Machine-learning estimates, not calculations

Within ML-predicted HSE06, the nearest-neighbour configuration of the Nb-on-Al substitution and the B-on-Al substitution in wurtzite AlN in P63mc is found to have a binding energy for E_F pinned at the conduction band's bottom of 0.68 eV.
The nearest-neighbour pair of Sc on the Zr sublattice and Fe substituting for Zr in monoclinic ZrO2 in P21/c was studied in ML-HSE06 (remark: shallow levels aren't counted), where its ε(0/-1) above the valence band maximum equals 1.12 eV.
A complex of a V_Si vacancy and an extra, interstitial Co atom in silicon was studied in ML-HSE06, where its binding energy for all-neutral constituents equals 2.11 eV.
Hf on O's site next to interstitial H in monoclinic HfO2 in P21/c was studied in estimated HSE06 (remark: shallow levels aren't counted), where its energy of the +3/+1 transition above the valence band top equals 3.43 eV.
Be at a site normally held by Si with Ta substituting for C as its nearest neighbour in 4H-SiC was studied in ML-estimated HSE06, where its binding energy evaluated at the conduction band's bottom equals 1.9 eV.
The 1NN complex of the Ga_Ti substitutional defect with a single C atom replacing O in anatase TiO2 in I41/amd was studied in surrogate HSE06, where its fixed-charge binding energy for C_O(-2) + Ga_Ti(-1) → C_O–Ga_Ti(-3) equals 0 eV.
Within ML-HSE06, the nearest-neighbour configuration of substitutional Si on the Al site and an extra Cl atom between lattice sites in θ-Al2O3 (remark: shallow levels aren't counted) is found to have a position of the +2/+1 level above the VBM of 1.77 eV.
The +3 state of interstitial As atoms in BeO in P63mc (wurtzite) was studied in ML-estimated HSE06, where its kinetic barrier to long-range diffusion equals 2.14 eV.
The Y_Zr substitutional defect and Na occupying one Zr site side by side in HfZrO4 in Pc (an ordered alloy) was studied in surrogate HSE06 (remark: shallow levels aren't counted), where its +1/0 charge-state transition energy above the VBM equals 0.58 eV.
Within ML-predicted HSE06, a vacancy of Ge next to interstitial Ni in diamond-cubic Ge is found to have a stabilization energy of the pair in v_Ge(-2) + Ni_i(0) → v_Ge–Ni_i(-2) of 1.31 eV.
The Be_In-Na_In complex in bixbyite In2O3 was studied in ML-HSE06, where its binding energy for all-neutral constituents equals 1.68 eV.
Within estimated HSE06, Sc on Zn's site next to W on Ga's site in InGaZnO4 in P2/m (an ordered alloy) (remark: shallow levels aren't counted) is found to have a transition level below conduction band (+3/+2) of 0.73 eV.
Fe on Si's site next to P on O's site in low quartz (SiO2) was studied in estimated HSE06 (remark: shallow levels aren't counted), where its location of ε(+2/+1) above the valence band edge equals 1.21 eV.
Within estimated HSE06, a complex of Cd at a Sc site and a Mn_i interstitial in cubic Sc2O3 in Ia-3 is found to have a binding energy in the neutral charge state of 3.49 eV.
Within ML-predicted HSE06, substitutional Ga on the N site and a single Mo atom replacing Ga on neighbouring sites in wurtzite GaN in P63mc (remark: shallow levels aren't counted) is found to have a ε(+1/0) above the valence band maximum of 2.13 eV.
A vacant Cd site and an extra Cr atom between lattice sites side by side in zinc-blende CdTe in F-43m was studied in ML-estimated HSE06, where its binding energy for E_F pinned at the conduction band's bottom equals 0.5 eV.
Vacancy-mediated Mo diffusion in Ag in Fm-3m (fcc, on Ag's site, paired with a vacancy of Ag) was studied in estimated r2SCAN, where its energy barrier for diffusion (excluding formation) equals 0.7 eV.
A beryllium atom occupying a boron site next to titanium substituting for boron in hexagonal BN was studied in ML-estimated HSE06 (remark: shallow levels aren't counted), where its (+1/0) level measured from the valence band maximum equals 0.1 eV.
Within estimated HSE06, carbon substituting for phosphorus next to substitutional copper on the indium sublattice in zinc-blende InP is found to have an association energy for C_P(-1) + Cu_In(0) + 3 h⁺ → C_P–Cu_In(+2) of 0.56 eV.
A Be_i interstitial beside In at a Ga site in β-Ga2O3 was studied in ML-HSE06 (remark: shallow levels aren't counted), where its +2/0 level relative to the VBM equals 3.99 eV.
Within ML-estimated r2SCAN, Zr_i(+4) in CaF2 (fluorite-type) is found to have a hopping barrier for long-range diffusion of 2.98 eV.
The Lu interstitial with charge +3 in BAs in F-43m (zinc-blende) was studied in ML-r2SCAN, where its migration barrier equals 2.72 eV.
Within ML-predicted HSE06, an extra Mn atom between lattice sites and the Cu_i defect on neighbouring sites in cubic Y2O3 in Ia-3 is found to have a binding energy of the -1 complex of 0.56 eV.
A nearest-neighbor pair of a Fe atom at an interstitial site and a Mg_Zn substitution in wurtzite ZnO was studied in ML-predicted HSE06 (remark: shallow levels aren't counted), where its +3/+2 ionization level above the VBM equals 0.27 eV.